Every entry in this file is a machine-learned estimate of what the listed functional would return, not a calculated or measured result. Some random noise has been added.

Question: For Li occupying one Al site paired with the Li interstitial at nearest-neighbour distance in AlN (P63mc), what is the pair binding energy (energy of the isolated neutral defects minus that of the neutral pair) in ML-estimated HSE06? Answer: 5.5 eV.
ML-estimated HSE06 puts the pair binding strength (energy by which the neutral pair lies below its separate neutral constituents) for a defect pair in Si with a single Cl interstitial next to a substitutional As atom at 0.7 eV.
ML-estimated HSE06 predicts the binding energy (drop in energy from two distant neutral defects to one neutral pair) for the Ba_Si substitutional defect and the Cu_i defect in adjacent positions in the SiGe (F-43m) lattice to be 2.46 eV.
The ML-estimated r2SCAN+rVV10 prediction for the relaxed work of separation (cost per unit area of detaching the film, with the impurity on the more favourable face) of MoB2(10-14) (rhombohedral MoB2 structure) coated with Sn(100), with H at a dose of 3.2e14 cm^-2 at the boundary (remark: this method has passed no lab check, and failed one on pairs that react) is 1.4 J/m².
ML-estimated r2SCAN predicts the interfacial segregation energy (energy at the preferred interface site, taking the semiconductor interior as zero) for an extra Co atom between lattice sites at the plane of contact between Yb (fcc) and SiGe(001) (remark: an idealized interface) to be -1.34 eV.
For Te occupying one S site in the first coordination shell of Na occupying one Mo site in monolayer MoS2, the binding energy (drop in energy from two distant neutral defects to one neutral pair) expected from ML-estimated HSE06 is about 0.55 eV.
As for the N-on-Si substitution paired with a single Ti atom replacing Si at nearest-neighbour distance in silicon, the neutral binding energy (referenced to the two isolated neutral defects, positive if pairing is favoured) with ML-estimated HSE06 comes out at about 2.4 eV.
For the Y3Si5/SiGe(001) interface with N substituting for Si (remark: an idealized interface), ML-estimated r2SCAN gives the interface segregation energy (lowest-energy interface site minus semiconductor bulk site) as -2.69 eV.
When N at an interstitial site bound to a dopant-vacancy complex of composition Mg3V in silicon is treated with ML-estimated HSE06, the incremental binding energy (separate cluster and interstitial minus the combined complex, all neutral) is about 4.0 eV.
Density functional theory with ML-estimated r2SCAN+rVV10 puts the relaxed work of separation (cost per unit area of detaching the film, with the impurity on the more favourable face) for the Sb(0001)/Mo-ended SrMoO3(001) (cubic perovskite structure) interface after the addition of 2.4e14 O atoms per square centimetre (remark: this method has passed no lab check, and failed one on pairs that react) at about 0.80 J/m².
What does ML-estimated HSE06 give for the defect-pair binding energy (all species neutral, positive for attraction) of the nearest-neighbour configuration of the W_i defect and As occupying one Si site in SiGe (F-43m)? about -0.1 eV.
With the ML-estimated HSE06 functional, the defect-defect binding energy for the 1NN complex of the Fe_Si substitutional defect with Ag at an interstitial site in Si (remark: all defects neutral) works out to 2.4 eV.
The value we adopt for the ML-estimated HSE06 pair dissociation energy (energy needed to split the neutral pair into isolated neutral defects) of the 1NN complex of one vanadium atom in an interstitial position with the C_i defect in zinc-blende GaP is 3.0 eV.
System: one Y atom in place of a host Si atom in the first coordination shell of the P-on-Si substitution in Si (Fd-3m); functional: ML-estimated HSE06; binding energy (neutral pair relative to its separate neutral parts, positive if bound): 2.22 eV.
Evaluating the pair binding energy (neutral charge states, negative if unbound) for a defect pair in rutile TiO2 with P occupying one O site next to Cl at a site normally held by O with ML-estimated HSE06 gives 1.5 eV.
As for Ni3Ge on Ge(111) with substitutional Sb on the Ge site at the interface (remark: an idealized interface), the segregation energy (energy change on moving the dopant from inside the semiconductor to its most stable interface site) with ML-estimated r2SCAN comes out at about -1.2 eV.
For a single O interstitial at the Ni3Ge/Si(110) interface (remark: an idealized interface), the interfacial segregation energy expected from ML-estimated r2SCAN is about -0.60 eV.
Note that the ML-estimated HSE06 binding energy (separated minus paired, all defects neutral) for Sn occupying one Ge site and an extra vanadium atom between lattice sites in adjacent positions in the Ge (Fd-3m) lattice is 0.6 eV.
